Surrogate-model predictions

| Crystal | Symmetry | System | Functional | Result |
|---|---|---|---|---|
| rhombohedral LiTaO3 | - | Na in interstitial configuration, q = +1 | ML-predicted HSE06 | migration barrier 1.43 eV |
| CdTe | F-43m | +1 state of N_Te bound to a nearest-neighbour Te vacancy, zinc-blende | surrogate r2SCAN | kinetic barrier to long-range diffusion 1.51 eV |
| ZnSe | - | Sn interstitial with charge +4, zinc-blende | surrogate HSE06 | energy barrier for diffusion (excluding formation) 1.68 eV |
| polar orthorhombic HfO2 | - | N interstitial in the +3 charge state | ML-predicted r2SCAN | hopping barrier for long-range diffusion 0.93 eV |
| fcc Rh | - | Au_Rh bound to a nearest-neighbour Rh vacancy | ML-r2SCAN | hopping barrier for long-range diffusion 1.82 eV |
| fcc Ag | - | Nb_Ag + V_Ag complex | ML-r2SCAN | rate-limiting migration barrier 0.65 eV |
| wurtzite ZnO | - | +1 state of Ti interstitial | surrogate HSE06 | activation energy for migration 1.08 eV |
| ZnTe | F-43m | vacancy-mediated Sr diffusion, zinc-blende, on Zn's site, paired with a vacancy of Zn, charge -2 | estimated HSE06 | kinetic barrier to long-range diffusion 1.61 eV |
| GaP | F-43m | Te on interstitial sites carrying total charge +1, zinc-blende | estimated r2SCAN | migration barrier 1.15 eV |
| Ge | Fd-3m | interstitial Nb atom in the 0 charge state, diamond-cubic | ML-HSE06 | diffusion barrier 1.53 eV |
| fcc Au | - | K_Au–V_Au complex | surrogate r2SCAN | migration barrier 1.61 eV |
| InGaZnO4 | P2/m | Se_int in charge state +4, ordered crystalline | estimated r2SCAN | diffusion barrier 1.71 eV |
| CaF2 | - | In_int(+3), fluorite-type | estimated r2SCAN | rate-limiting migration barrier 2.29 eV |
| ZrO2 | P42/nmc | Ge migration by the interstitial mechanism, tetragonal, charge +2 | ML-r2SCAN | rate-limiting migration barrier 1.82 eV |
| bcc Ta | - | B_Ta + V_Ta complex | estimated r2SCAN | migration energy 1.25 eV |
| GaAs | F-43m | Ba migration by the vacancy mechanism, zinc-blende, on Ga's site, paired with a vacancy of Ga, charge -4 | ML-estimated r2SCAN | hopping barrier for long-range diffusion 2.48 eV |
| tetragonal SrTiO3 | - | interstitially diffusing Cd in charge state +2 | surrogate r2SCAN | rate-limiting migration barrier 0.98 eV |
| β-Ga2O3 | - | Ga-site Ag with an adjacent Ga vacancy in the -5 charge state | ML-estimated r2SCAN | energy barrier for diffusion (excluding formation) 1.92 eV |
| GaN | P63mc | Ta on Ga moving with a neighbouring V_Ga, q = -4, wurtzite | ML-predicted r2SCAN | migration barrier 2.3 eV |
| zinc-blende ZnS | F-43m | interstitial vanadium diffusion, charge state +1 | ML-estimated HSE | migration barrier 1.07 eV |
| La2O3 | P-3m1 | diffusing Ta interstitials with charge +5, hexagonal | surrogate r2SCAN | long-range migration barrier 1.71 eV |
| Si2N2O | Cmc21 | interstitial Be diffusion, orthorhombic, charge 0 | ML-estimated r2SCAN | migration barrier 1.27 eV |
| WS2 | - | 0 state of interstitially diffusing Se, bulk 2H | estimated r2SCAN | migration barrier 1.13 eV |
| WSe2 | - | 0 state of Ga interstitial, bulk 2H | surrogate r2SCAN | rate-limiting migration barrier 1.34 eV |
| BeO | - | diffusing Fe interstitials with charge +2, wurtzite | ML-r2SCAN | migration barrier 1.43 eV |
| TaN | - | Al_N with a neighbouring V_N, WC-type | ML-estimated r2SCAN | long-range migration barrier 5.13 eV |
| Al2O3 | - | diffusing Br interstitials, q = +3, θ-phase | ML-predicted HSE06 | migration enthalpy 1.07 eV |
| hafnon, HfSiO4 | - | +1 state of the interstitial Mn atom | ML-predicted HSE06 | migration enthalpy 0.53 eV |
| rhombohedral YOF | - | Y-site B with an adjacent Y vacancy carrying total charge -3 | estimated r2SCAN | kinetic barrier to long-range diffusion 2.51 eV |
| orthorhombic NiSi | - | S_Ni-V_Ni pair | ML-estimated r2SCAN | migration barrier 2.22 eV |
| bixbyite Sc2O3 | - | interstitial Te atoms with charge -2 | ML-estimated r2SCAN | hopping barrier for long-range diffusion 1.83 eV |
| zircon, ZrSiO4 | - | interstitially diffusing Ge in the +4 charge state | ML-r2SCAN | energy barrier for diffusion (excluding formation) 0.87 eV |